Surrogate-model predictions

* rhombohedral NaYS2(0001) grown on rhombohedral RbLuS2(0001): ML-r2SCAN+rVV10 work of separation 1.16 J/m²
* Fe(110) bonded to TiSi(210): ML-r2SCAN+rVV10 (remark: this method has passed no lab check, and failed one on pairs that react) work of separation 4.08 J/m²
* Pmmn Ag3Sn(100) on Fm-3m LaMg3(111): ML-r2SCAN+rVV10 work of separation 1.94 J/m²
* tetragonal TaP(001) grown on cubic Mo3Ge(100): ML-r2SCAN+rVV10 work of separation 4.86 J/m²